Formula; Space group; Case; Functional; Result
ZrIr4Cu; F-43m; Ir and Cu on each other's sites, charge: 0; ML-r2SCAN meta-GGA; antisite pair formation energy (nearby sites) 0.24 eV
monoclinic lithium niobate; C2/m, monoclinic; -; ML-r2SCAN+U; hole mass 4.8 mₑ